These calculated values have been blurred a little, so none is exact

Task: estimate the approximate HSE result for Ca on Hf's site next to Ca on Hf's site in monoclinic HfO2 (P21/c) (remark: the host may rearrange around Ca_Hf–Ca_Hf(-2)).
Answer: Ec − ε(2-/4-) 3.46 eV

Q: What does approximate HSE give for a defect pair of a Si substitutional on Al and a vacant Al site in alpha-aluminum oxide (R-3c, No. 167) (remark: Si_Al–v_Al(-4) may not be converged; Si_Al–v_Al can rearrange into a lower defect)?
A: The ε(2-/4-) − Ev is 7.65 eV.

Q: What does approximate HSE give for interstitial Mn (Mn_i) diffusion in hexagonal boron nitride (2+ charge state, unpaired electrons: 5)?
A: The migration energy for two-dimensional diffusion in the (0 0 1) plane is 0.09 eV.

Task: estimate the approximate HSE result for Al on Si's site next to B on C's site in 3C-SiC (F-43m).
Answer: binding energy of the complex (Al_Si^{-} + B_C^{0} -> (Al_Si–B_C)^{-}, positive = bound) 0.45 eV

Task: estimate the approximate HSE result for a defect pair of a Li substitutional on Al and a Ti substitutional on Al in wurtzite aluminum nitride (P63mc, No. 186).
Answer: Ec − ε(0/-) 4.44 eV